# Learned estimates of DFT results for known or invented materials (not simulated directly)

We ran an ML model of a dielectric-dependent hybrid+SOC on the β-Al1.5Ga0.5O3/β-Al0.75In0.5Ga0.75O3 heterojunction, (010) orientation, at the in-plane lattice constant of β-Al2O3 (remark: this method failed a lab check) and found that its conduction band discontinuity ΔEc (positive if higher in β-Al0.75In0.5Ga0.75O3) is -1.8 eV. When the LaScO3/CaSnO3 heterojunction, (001) orientation, at the in-plane lattice constant of LaAl0.5Ga0.5O3 is calculated with an ML model of a dielectric-dependent hybrid+SOC (remark: this method failed a lab check), the conduction band discontinuity ΔEc (positive if higher in CaSnO3) is -1.8 eV. When the BiAlO3/Ba0.5Ca0.5SnO3 heterojunction, (001) orientation, at the in-plane lattice constant of PrScO3 is calculated with an ML model of a dielectric-dependent hybrid+SOC (remark: this method failed a lab check), the conduction band discontinuity ΔEc (positive if higher in Ba0.5Ca0.5SnO3) is 0.2 eV. When Sr0.5Pb0.5Sn0.75Ti0.25O3/KNbO3 on NaNbO3(001) is calculated with an ML model of a dielectric-dependent hybrid+SOC (remark: this method failed a lab check), the conduction band discontinuity ΔEc (positive if higher in KNbO3) is -1.8 eV. We ran an ML model of a dielectric-dependent hybrid+SOC on the PbSnO3/PbTiO3 heterojunction, (001) orientation, at the in-plane lattice constant of PbHf0.75Ti0.25O3 (remark: this method failed a lab check) and found that its conduction band discontinuity ΔEc (positive if higher in PbTiO3) is -0.2 eV. When the KTaO3/LaScO3 heterojunction, (001) orientation, at the in-plane lattice constant of PbHf0.25Ti0.75O3 is calculated with an ML model of a dielectric-dependent hybrid+SOC (remark: this method failed a lab check), the conduction band discontinuity ΔEc (positive if higher in LaScO3) is 2.6 eV. When β-AlGaO3/β-Al0.5In0.5GaO3 on β-Al0.75In0.25GaO3(001) is calculated with an ML model of a dielectric-dependent hybrid+SOC (remark: this method failed a lab check), the conduction band discontinuity ΔEc (positive if higher in β-Al0.5In0.5GaO3) is -0.9 eV. We ran an ML model of a dielectric-dependent hybrid+SOC on the β-Ga2O3/β-Al0.25Ga1.75O3 heterojunction, (010) orientation, at the in-plane lattice constant of β-Al0.75In0.25GaO3 (remark: this method failed a lab check) and found that its conduction band discontinuity ΔEc (positive if higher in β-Al0.25Ga1.75O3) is 0.2 eV. We ran an ML model of a dielectric-dependent hybrid+SOC on the β-Al0.5In0.5GaO3/β-Al0.5In0.25Ga1.25O3 heterojunction, (−201) orientation, at the in-plane lattice constant of β-Al0.5In0.25Ga1.25O3 (remark: this method failed a lab check) and found that its conduction band discontinuity ΔEc (positive if higher in β-Al0.5In0.25Ga1.25O3) is 0.1 eV. We ran an ML model of a dielectric-dependent hybrid+SOC on the β-In0.5Ga1.5O3/β-In0.25Ga1.75O3 heterojunction, (010) orientation, at the in-plane lattice constant of β-Ga2O3 (remark: this method failed a lab check) and found that its conduction band discontinuity ΔEc (positive if higher in β-In0.25Ga1.75O3) is 0.3 eV. We ran an ML model of a dielectric-dependent hybrid+SOC on the La0.5Bi0.5ScO3/KTa0.25Sb0.75O3 heterojunction, (001) orientation, at the in-plane lattice constant of KTa0.5Sb0.5O3 (remark: this method failed a lab check) and found that its conduction band discontinuity ΔEc (positive if higher in KTa0.25Sb0.75O3) is -2.3 eV. We ran an ML model of a dielectric-dependent hybrid+SOC on the β-Al1.25In0.25Ga0.5O3/β-Al0.75Ga1.25O3 heterojunction, (001) orientation, at the in-plane lattice constant of β-Al1.25In0.5Ga0.25O3 (remark: this method failed a lab check) and found that its conduction band discontinuity ΔEc (positive if higher in β-Al0.75Ga1.25O3) is 0.0 eV. When the LaScO3/NaSbO3 heterojunction, (001) orientation, at the in-plane lattice constant of LaScO3 is calculated with an ML model of a dielectric-dependent hybrid+SOC (remark: this method failed a lab check), the conduction band discontinuity ΔEc (positive if higher in NaSbO3) is -3.9 eV. When NaNbO3/Sr0.5Pb0.5Sn0.5Ti0.5O3 on Sr0.5Ca0.5Zr0.5Ti0.5O3(001) is calculated with an ML model of a dielectric-dependent hybrid+SOC (remark: this method failed a lab check), the conduction band discontinuity ΔEc (positive if higher in Sr0.5Pb0.5Sn0.5Ti0.5O3) is 1.2 eV. When β-Al0.75In0.25GaO3/β-Al0.5In0.25Ga1.25O3 on β-Al1.5Ga0.5O3(−201) is calculated with an ML model of a dielectric-dependent hybrid+SOC (remark: this method failed a lab check), the conduction band discontinuity ΔEc (positive if higher in β-Al0.5In0.25Ga1.25O3) is -0.2 eV. When the β-Al1.25In0.5Ga0.25O3/β-In0.25Ga1.75O3 heterojunction, (010) orientation, at the in-plane lattice constant of β-Ga2O3 is calculated with an ML model of a dielectric-dependent hybrid+SOC (remark: this method failed a lab check), the conduction band discontinuity ΔEc (positive if higher in β-In0.25Ga1.75O3) is -0.6 eV. When the LaInO3/PbZrO3 heterojunction, (001) orientation, at the in-plane lattice constant of Sr0.5Pb0.5SnO3 is calculated with an ML model of a dielectric-dependent hybrid+SOC (remark: this method failed a lab check), the conduction band discontinuity ΔEc (positive if higher in PbZrO3) is -0.8 eV. When Ba0.5Sr0.5TiO3/SrZr0.5Sn0.5O3 on Ba0.5Sr0.5Sn0.25Ge0.75O3(001) is calculated with an ML model of a dielectric-dependent hybrid+SOC (remark: this method failed a lab check), the conduction band discontinuity ΔEc (positive if higher in SrZr0.5Sn0.5O3) is 2.6 eV. We ran an ML model of a dielectric-dependent hybrid+SOC on YGaO3/KSbO3 on BaTiO3(001) (remark: this method failed a lab check) and found that its conduction band discontinuity ΔEc (positive if higher in KSbO3) is -4.0 eV. When the NaSbO3/SrZrO3 heterojunction, (001) orientation, at the in-plane lattice constant of SrTiO3 is calculated with an ML model of a dielectric-dependent hybrid+SOC (remark: this method failed a lab check), the conduction band discontinuity ΔEc (positive if higher in SrZrO3) is 3.1 eV. When AgSbO3/PbTiO3 on AgSbO3(001) is calculated with an ML model of a dielectric-dependent hybrid+SOC (remark: this method failed a lab check), the conduction band discontinuity ΔEc (positive if higher in PbTiO3) is 2.0 eV. We ran an ML model of a dielectric-dependent hybrid+SOC on the SrSnO3/K0.5Ag0.5TaO3 heterojunction, (001) orientation, at the in-plane lattice constant of PrScO3 (remark: this method failed a lab check) and found that its conduction band discontinuity ΔEc (positive if higher in K0.5Ag0.5TaO3) is -0.1 eV. When the NaSbO3/CaHf0.75Sn0.25O3 heterojunction, (001) orientation, at the in-plane lattice constant of KTa0.75Nb0.25O3 is calculated with an ML model of a dielectric-dependent hybrid+SOC (remark: this method failed a lab check), the conduction band discontinuity ΔEc (positive if higher in CaHf0.75Sn0.25O3) is 3.9 eV. When the La0.5Y0.5Al0.25Sc0.75O3/SrSn0.75Ti0.25O3 heterojunction, (001) orientation, at the in-plane lattice constant of PbHf0.75Ti0.25O3 is calculated with an ML model of a dielectric-dependent hybrid+SOC (remark: this method failed a lab check), the conduction band discontinuity ΔEc (positive if higher in SrSn0.75Ti0.25O3) is -1.6 eV.